Task: estimate the ML-HSE06 result for the point defect Y_{Hg} in HgAg₂GeS₄ (Pc) (remark: further charges may be stable).
Answer: transition level above valence band (+1/0) 1.6 eV

Q: What does ML-r²SCAN give for Ti as a dilute alloying solute in ruthenium (P6₃/mmc)?
A: The heat of solution from its element is -1.1 eV.

Q: What does ML-r²SCAN give for NiMnCaB₂ (Imm2)?
A: The shear modulus is 70 GPa.

Task: estimate the ML-r²SCAN result for the (010) surface of NbTiLaO₆ (C2).
Answer: ionization energy 7.0 eV

Q: What does ML-HSE06+SOC give for the gallium arsenide/In₀.₂₅Al₀.₀₆₂₅Ga₀.₆₈₇₅As₀.₇₅Sb₀.₂₅ heterojunction on GaAs(001) (remark: this method failed a lab check)?
A: The electron barrier from the first layer into the second is -0.1 eV.

Q: What does ML-r2SCAN+rVV10 give for Na(110) on LiCl(001) (rock salt structure) (remark: this method failed a lab check)?
A: The work of separation is 0.2 J/m².

Q: What does ML-r²SCAN give for NbY₃O₇ (Pc)?
A: The hole mass is 4 m_e.

Task: estimate the ML-r2SCAN+rVV10 result for amorphous As26Te74 (remark: a learned potential made the glass).
Answer: formation energy 0.1 eV/atom

Task: estimate the ML-r2SCAN+rVV10 result for Cs8KYZr3Sb8 (P21/c) (remark: without LO-TO splitting).
Answer: top optical phonon 248 cm-1

Task: estimate the ML-r²SCAN result for the (20-23) surface of Tl₃In₅O₁₂ (P6₃/mmc).
Answer: surface energy 1.0 J/m2

Q: What does ML-r²SCAN give for strontium metavanadate (R3)?
A: The electronic permittivity is 4.9.

Q: What does ML-r²SCAN give for Pd3CuAl4 (P4/mmm)?
A: The shear modulus is 57 GPa.

Q: What does ML-r2SCAN+U+rVV10 give for MnTl₃Rb₃Br₈ (R-3m)?
A: The hole mass is 3.0 m_e.

Task: estimate the ML-r2SCAN+rVV10 result for barium(110) in contact with lanthanum oxyorthosilicate (100) (remark: this method failed a lab check).
Answer: work of separation 0.9 J/m²

Task: estimate the ML-r2SCAN+rVV10 result for Fm-3m HoTe(100) on I-42d CuAlS2(101) (remark: this method failed a lab check).
Answer: work of separation 0.8 J/m²

Task: estimate the ML-r2SCANh result for lead titanate (Pbam).
Answer: static permittivity 161

Task: estimate the ML-r2SCAN+rVV10 result for amorphous (SnO₂)₀.₇₈(GeO₂)₀.₁₆(ZrO₂)₀.₀₆ (remark: a learned potential made the glass).
Answer: formation energy -1.8 eV/atom

Task: estimate the ML-r²SCAN result for a WNi₄ contact on InGaP₂(001).
Answer: interface energy 0.1 J/m²

Task: estimate the ML-r2SCAN with HSE06 band edges result for the point defect Al_{Zn} in Zn₂BaO₃ (Immm) (under the most favorable growth conditions for the defect) (remark: further charges may be stable).
Answer: formation energy with Fermi level in mid gap -0.3 eV

Task: estimate the ML-r²SCAN result for Ca12Ga2Te5S5 (Immm).
Answer: plasma frequency 1.6 eV

Q: What does ML-PBEsol give for Pb₃Hf₅O (P1)?
A: The energy of formation is -0.7 eV/atom.

Q: What does ML-r²SCAN give for the (201) surface of Pd₁₀Sn₆Mg₄La₅ (P4/nmm)?
A: The surface energy is 1.0 J/m2.

Q: What does ML-r2SCAN with HSE06 band edges give for the point defect Si_{Ga} in Pm₂GaHg₃Se₆ (C2) (under the most favorable growth conditions for the defect) (remark: further charges may be stable)?
A: The formation energy with Fermi level in mid gap is 0.2 eV.

Task: estimate the ML-r²SCAN result for a lead contact on InGaP₂(001).
Answer: interface energy 0.5 J/m²

Task: estimate the ML-r2SCAN+rVV10 result for As2Te2S (R-3m) (remark: without LO-TO splitting).
Answer: top optical phonon 251 cm-1

Task: estimate the ML-r2SCAN+rVV10 result for the (22-1) surface of GaHg₂Sb₅ (Cm).
Answer: surface energy 0.4 J/m2

Task: estimate the ML-HSE06+SOC result for the zinc telluride/In₀.₂₅Al₀.₆₂₅Ga₀.₁₂₅As₀.₃₁₂₅Sb₀.₆₈₇₅ heterojunction on MgS₀.₅Te₀.₅(110) (remark: this method failed a lab check).
Answer: electron barrier from the first layer into the second -0.4 eV

Task: estimate the ML-r²SCAN result for BScO₃ (C2/m).
Answer: mean electron mass 2.5 m_e

Q: What does ML-r²SCAN give for the (110) surface of SnMnSm (Imma)?
A: The work function is 3.6 eV.

Q: What does ML-HSE06 give for NaInPtO4 (R3)?
A: The predicted band gap is 3.3 eV.

Q: What does ML-r²SCAN give for amorphous Al₀.₇La₀.₁₈Ta₀.₁₂O₀.₄₉₈N₀.₇₄₈ (remark: a learned potential made the glass)?
A: The static dielectric constant is 15.

Q: What does ML-r2SCAN, quasi-harmonic to first order give for Re15PdGa16 (R3)?
A: The mean linear thermal expansion at 300 K by r2SCAN is 8 10⁻⁶/K.